# Neural-network predictions for known or invented materials (not simulated directly)

Q: What does ML-r²SCAN give for a LaOs gate on amorphous ZrO₂ (remark: a learned potential made the glass; this method failed a lab check)?
A: The effective work function is 3.54 eV.

Task: estimate the ML-r²SCAN result for a RuY gate on amorphous Al₂O₃, interfacial oxygen 4.5 nm⁻² (remark: a learned potential made the glass; this method failed a lab check).
Answer: effective work function 3.37 eV

Task: estimate the ML-r²SCAN result for a ZnAu gate on amorphous SiO₂ (remark: a learned potential made the glass; this method failed a lab check).
Answer: effective work function 4.20 eV

Q: What does ML-r²SCAN give for crystalline Nb3Ti on amorphous Al2O3 with 7 O/nm² between them (remark: a learned potential made the glass; this method failed a lab check)?
A: The effective work function is 4.10 eV.